{"formula": "Cl2H16O2Si8V4", "sg": "P2_1", "xc": "ML-HSE", "estimated band gap [eV]": 1.9}
{"formula": "MoPdW2", "sg": "P4/mmm", "xc": "ML-r²SCAN", "bulk modulus [GPa]": 281}
{"formula": "ZrAuZnSn", "sg": "R3m", "xc": "ML-r²SCAN", "bulk modulus [GPa]": 109}
{"formula": "CaAg2N2", "sg": "Cmcm", "case": "(021) surface", "xc": "ML-r²SCAN", "work function [eV]": 3.6}
{"formula": "BHf2Te", "sg": "R-3m", "case": "(0001) slab", "xc": "ML-r2SCAN+rVV10", "work function [eV]": 4.9}
{"formula": "P63/mmc Pr(0001) on C2/c Nb2O5(001)", "xc": "ML-r2SCAN+rVV10 with HSE06 band edges", "remark": "this method failed a lab check; 4f levels left out", "electron barrier [eV]": 0.2}
{"formula": "SrGa6O4(PO4)4", "sg": "P-1", "case": "O vacancy, in the growth that favours it most", "xc": "ML-r2SCAN with HSE06 band edges", "remark": "further charges may be stable", "formation energy with Fermi level in mid gap [eV]": 0.9}
{"formula": "Fe2KLiO12Sn4", "sg": "Pbcm", "xc": "ML-r2SCAN+U", "formation energy [eV/atom]": -1.9}
{"formula": "Cd2SSe2Zn", "sg": "Cmc2_1", "case": "Fe_Zn center, under the most favorable growth conditions for the defect", "xc": "ML-r2SCAN+rVV10 with HSE06 band edges", "remark": "further charges may be stable", "formation energy with Fermi level in mid gap [eV]": 0.1}
{"formula": "melt-quenched amorphous silicon-antimony-tellurium-selenium (25 at.% Si, 31 at.% Sb, 12 at.% Te and 32 at.% Se)", "xc": "ML-r2SCAN+D3", "remark": "a learned potential made the glass", "estimated gap without tail states [eV]": 1.3}
{"formula": "β-Al1.5Ga0.5O3/β-Al0.75Ga1.25O3 on β-Lu0.75Ga1.25O3(001)", "xc": "an ML model of a dielectric-dependent hybrid + spin-orbit coupling", "remark": "this method failed a lab check", "hole barrier from the first layer into the second [eV]": -0.2}
{"formula": "RbMg4Bi2As", "sg": "P4/mmm", "xc": "ML-r2SCAN+rVV10", "mean electron effective mass [m_e]": 0.26}
{"formula": "F2O5Rb12", "sg": "C2/m", "xc": "ML-r²SCAN", "hole mass [m_e]": 10}
{"formula": "Ba2Cd4S3Se6Si", "sg": "Cm", "case": "v_Se center, under the most favorable growth conditions for the defect", "xc": "ML-r2SCAN+rVV10 with HSE06 band edges", "remark": "further charges may be stable", "formation energy with Fermi level in mid gap [eV]": 0.8}
{"formula": "BaSnTe4", "sg": "P4/nbm", "case": "As_Te center", "xc": "ML-DD-RSH-CAM", "remark": "further charges may be stable", "transition level above valence band (0/-1) [eV]": 0.2}
{"formula": "IrSb2Y5", "sg": "Pnma", "xc": "ML-r2SCAN, quasi-harmonic to first order", "mean linear thermal expansion at 300 K by r2SCAN [10⁻⁶/K]": 11}
{"formula": "CaLaO5Ta", "sg": "P2_1", "case": "(001) slab", "xc": "ML-r²SCAN", "ionization energy [eV]": 5.2}
{"formula": "InxGa1−xAs (x = 0.5)/HgxCd1−xS (x = 0.6875) interface, strained to GaAs (110)", "xc": "ML-HSE06 + spin-orbit coupling", "remark": "this method failed a lab check", "electron barrier from the first layer into the second [eV]": -0.8}
{"formula": "amorphous Si50Pt25Ca25 oxide", "xc": "ML-r²SCAN", "remark": "a learned potential made the glass", "static dielectric constant": 8}
{"formula": "crystalline Ru3La on amorphous Al2O3", "xc": "ML-r²SCAN", "remark": "a learned potential made the glass", "unrelaxed work of separation [J/m²]": 2.7}
{"formula": "melt-quenched amorphous P28B6.2O38.8N27", "xc": "ML-r²SCAN", "remark": "a learned potential made the glass", "static dielectric constant": 5.7}
{"formula": "TiAl on BeTe(110)", "xc": "ML-r²SCAN", "interface energy [J/m²]": 0.7}
{"formula": "B2GeO6V", "sg": "R-3", "xc": "ML-r2SCAN+U", "remark": "without LO-TO splitting", "highest zone-center phonon frequency [cm-1]": 1256}
{"formula": "OSb2Sr4", "sg": "I4/mmm", "case": "Cl_i center", "xc": "an ML model of the study of a defect (r2SCAN+rVV10, against HSE06's band edges)", "remark": "further charges may be stable", "defect's formation energy in mid-gap, under the growth that favours it [eV]": 1.4}